- amorphous 65.3Ta2O5·26.4MgO·8.3SiO2: an ML model of a learned potential mass density (ρ) 6.1 g/cm^3
- amorphous Si79Ti12Y9 oxide: an ML model of a learned potential mass density (ρ) 2.5 g/cm^3
- amorphous Si20Se12S68: an ML model of a learned potential mass density (ρ) 2.0 g/cm^3
- amorphous Si14Sb24S62: an ML model of a learned potential mass density (ρ) 3.0 g/cm^3
- amorphous Te0.6Al0.4O1.518N0.188: an ML model of a learned potential mass density (ρ) 4.2 g/cm^3
- amorphous Si71Ta23Nb6 oxynitride with 11% N: an ML model of a learned potential mass density (ρ) 3.6 g/cm^3
- amorphous 47.7SiO2·38.6SrO·13.6Ta2O5: an ML model of a learned potential mass density (ρ) 4.5 g/cm^3
- amorphous Ga11As8Se50S31: an ML model of a learned potential mass density (ρ) 3.6 g/cm^3
- amorphous 30.5La2O3·58.2SiO2·11.3Al2O3: an ML model of a learned potential mass density (ρ) 4.3 g/cm^3
- amorphous Ga20As13Te67: an ML model of a learned potential mass density (ρ) 5.3 g/cm^3
- amorphous 33.3Al2O3·49.3MgO·17.3GeO2: an ML model of a learned potential mass density (ρ) 3.0 g/cm^3
- amorphous 78SiO2·12.8Al2O3·9.1Sc2O3: an ML model of a learned potential mass density (ρ) 2.5 g/cm^3
- amorphous 88.3SiO2·11.7Ta2O5: an ML model of a learned potential mass density (ρ) 3.2 g/cm^3
- amorphous 50.4Ta2O5·49.6SrO: an ML model of a learned potential mass density (ρ) 6.1 g/cm^3
- amorphous Si36Be33Ta17Y14 oxide: an ML model of a learned potential mass density (ρ) 4.1 g/cm^3
- amorphous Si0.51La0.36Al0.13O1.365N0.26: an ML model of a learned potential mass density (ρ) 4.2 g/cm^3